ML estimates for materials that may not exist (not calculations).

ML-r2SCAN meta-GGA predicts that glassy germanium-tellurium-sulfur (20 at.% Ge, 21 at.% Te and 59 at.% S) (remark: a learned potential made the glass) has a static dielectric constant of 9.2. ML-r2SCAN meta-GGA predicts that glassy germanium-arsenic-antimony-tellurium (13 at.% Ge, 9 at.% As, 36 at.% Sb and 42 at.% Te) (remark: a learned potential made the glass) has a static dielectric constant of 40.0.